Zr5As3 [P63/mcm], (10-11) surface by ML-DFT-r2SCAN -> surface energy 1.47 J/m2
amorphous Al70Mg30 oxynitride with 53% N by ML-r2SCAN+rVV10 (remark: a learned potential made the glass) -> density 2.96 g/cm³
Nd6ErS8 [Fm-3m], (111) surface by ML-DFT-PBEsol -> surface energy 1.08 J/m2
C11H16O3 [C222_1, No. 20] by ML-r2SCAN+rVV10 -> electron effective mass 6.5 m_e
NbAu3(001) surface [Pmmn, No. 59] by an ML model of the study of adsorption in HSE06+D4 (starting from r2SCAN's structures) -> adsorption energy of O by HSE06+D4 0.08 eV
VIrBe4 [F-43m] by ML-DFT-r2SCAN -> plasma frequency 3.15 eV
Tb [P6_3/mmc, No. 194], dilute Sc impurity by ML-DFT-r2SCAN -> heat of solution from its element 0.18 eV
Ca6BeMo4N11 [P4mm] by ML-DFT-HSE06 -> predicted band gap 0.00 eV